Estimated by a model fitted to DFT

Compound & Symmetry & System & Theory & Result \\
\hline
SnO & - & Mn atom at an interstitial site in the 0 charge state, tetragonal & surrogate r2SCAN & migration energy 0.67 eV \\
SiC & P63mc & Cl hopping via vacancies, 4H, on Si's site, paired with a vacancy of Si, charge -2 & ML-predicted r2SCAN & migration barrier 4.77 eV \\
Al2O3 & C2/m & migration of interstitial Mo, θ-phase, charge +6 & estimated r2SCAN & hopping barrier for long-range diffusion 2.62 eV \\
zinc-blende CdTe & - & interstitial P, q = +3 & ML-HSE06 & energy barrier for diffusion (excluding formation) 1.04 eV \\
GaP & F-43m & diffusing Sb interstitials with charge +1, zinc-blende & surrogate HSE06 & long-range migration barrier 0.94 eV \\
GeO2 & - & interstitial Br atoms with charge -1, rutile & estimated HSE06 & kinetic barrier to long-range diffusion 0.54 eV \\
MgO & - & mobile interstitial Br [+3], rock-salt & ML-r2SCAN & activation energy for migration 2.08 eV \\
orthorhombic YF3 & - & S(F) diffusing via V(F) in the +2 charge state & ML-predicted r2SCAN & migration barrier 1.14 eV \\